Estimated by a model fitted to DFT

At the ML-predicted r2SCAN+rVV10 level, tetragonal Ba2OTe (001) covered by rhombohedral Bi4Se3 (0001) (remark: this method failed a lab check: work of separation) shows a work of separation W_sep of 0.36 J m-2.
According to ML-predicted r2SCAN+rVV10, trigonal ThCu2P2 (0001) covered by tetragonal SnO2 (100) has a work of separation W_sep of 0.69 J m-2.
At the ML-predicted r2SCAN+rVV10 level, orthorhombic ScGe (010) covered by orthorhombic V2B3 (111) shows a work of separation W_sep of 2.59 J m-2.
According to ML-predicted r2SCAN+rVV10, tetragonal CuAl2 (101) covered by tetragonal FePt (101) has a work of separation W_sep of 3.53 J m-2.
According to ML-predicted r2SCAN+rVV10, orthorhombic Ba3P4 (010) covered by orthorhombic SiB3 (110) has a work of separation W_sep of 1.7 J m-2.
According to ML-predicted r2SCAN+rVV10, cubic ScAuSn (110) covered by cubic K2Pt (111) has a work of separation W_sep of 1.32 J m-2.
According to ML-predicted r2SCAN+rVV10, cubic AlSb (100) covered by cubic LaRu2 (100) (remark: this method failed a lab check: work of separation) has a work of separation W_sep of 2.56 J m-2.
At the ML-predicted r2SCAN+rVV10 level, Pm-3m TbZn(100) on Fd-3m Gd2Sn2O7(110) (remark: this method failed a lab check: work of separation) shows a work of separation W_sep of 2.51 J m-2.
At the ML-predicted r2SCAN+rVV10 level, the interface between Hf (0001) and Pd2Si (0001) (remark: this method has passed no lab check, and failed one on pairs that react) shows a work of separation W_sep of 4 J m-2.
According to ML-predicted r2SCAN+rVV10, Fm-3m Co2MnAl(111) on P-62m Pd2Ge(10-10) has a work of separation W_sep of 3.93 J m-2.
According to ML-predicted r2SCAN+rVV10, I4/mcm Zr2Si(101) on I4/mmm TiAl3(112) has a work of separation W_sep of 2.94 J m-2.
At the ML-predicted r2SCAN+rVV10 level, C2/c Nb2O5(100) on P63/mmc SrIn2P2(0001) shows a work of separation W_sep of 1.04 J m-2.